Estimates for ideal, clean interfaces

monoclinic HfTe₃(001) on an orthorhombic Sn₂S₃(001) substrate; ML-estimated r2SCAN+rVV10 (remark: this method failed a lab check: work of separation); ideal work of separation 0.28 J m⁻²
V(110) in contact with Ca-terminated CaTiO₃(010); ML-estimated r2SCAN+rVV10 (remark: this method failed a lab check: a work of adhesion's change between two substrates); ideal work of separation 1.7 J m⁻²
tetragonal MnGa(001) on a hexagonal TiB₂(10-12) substrate; ML-estimated r2SCAN+rVV10; ideal work of separation 4.61 J m⁻²
Zn(0001) in contact with La₂SiO₅(100); ML-estimated r2SCAN+rVV10 (remark: this method failed a lab check: a work of adhesion's change between two substrates); ideal work of separation 0.77 J m⁻²
A15 Nb₃Te(110) on a tetragonal Hf₅Te₄(100) substrate; ML-estimated r2SCAN+rVV10; ideal work of separation 2.58 J m⁻²
P63/mmc Ti2AlN(10-10) on I4/mmm MoSi2(001); ML-estimated r2SCAN+rVV10; ideal work of separation 2.12 J m⁻²
orthorhombic Hf₃AlN(001) on a cubic CoSi₂(111) substrate; ML-estimated r2SCAN+rVV10; ideal work of separation 3.23 J m⁻²
hexagonal Ti₂InN(0001) on a tetragonal Bi₂O₂Te(103) substrate; ML-estimated r2SCAN+rVV10 (remark: this method failed a lab check: work of separation); ideal work of separation 3.76 J m⁻²